Estimated by a model fitted to DFT

wurtzite AlN, Sn_Al-W_Al pair | ML-HSE06 (remark: shallow levels aren't counted) | transition level below conduction band (-1/-2) 0.36 eV